Machine-learning estimates, not calculations

[ML-estimated r²SCAN+rVV10] F-43m GaSb(110) on Pm-3m SrZrO3(110): ideal work of separation = 1.27 J/m^2
[ML-estimated r²SCAN+rVV10] PdSe(100)/trigonal La2O3(0001) interface: ideal work of separation = 0.83 J/m^2
[ML-estimated r²SCAN+rVV10] Ta5Si3(110)/Ag(100) interface: ideal work of separation = 2.71 J/m^2
[ML-estimated r²SCAN+rVV10] Mo3B2(100)/Ag2F(10-10) interface: ideal work of separation = 2.79 J/m^2
[ML-estimated r²SCAN+rVV10] Sc(0001) coating on SrSnO3(001) (orthorhombic perovskite type) (remark: this method failed a lab check: a work of adhesion's change between two substrates): ideal work of separation = 5.17 J/m^2
[ML-estimated r²SCAN+rVV10] Zn2SnO4(001) [spinel (100)]/AlInAs2(100) [zincblende (110)] interface: ideal work of separation = 1.79 J/m^2
[ML-estimated r²SCAN+rVV10] YRh2(100)/TaON(100) interface (remark: this method failed a lab check: work of separation): ideal work of separation = 2.25 J/m^2
[ML-estimated r²SCAN+rVV10] Ta3Al2C(100)/Ba2ZnBi2(010) interface (remark: this method failed a lab check: work of separation): ideal work of separation = 1.66 J/m^2
[ML-estimated r²SCAN+rVV10] Rh(110)/AuSn(10-10) interface: ideal work of separation = 3.28 J/m^2
[ML-estimated r²SCAN+rVV10] Mo(100)/ScPd3(110) interface: ideal work of separation = 4.05 J/m^2
[ML-estimated r²SCAN+rVV10] Ni5Ge3(110)/BaTe2(112) interface (remark: this method failed a lab check: work of separation): ideal work of separation = 1.52 J/m^2
[ML-estimated r²SCAN+rVV10] LaCuO3(01-12)/Zr(0001) interface: ideal work of separation = 8.82 J/m^2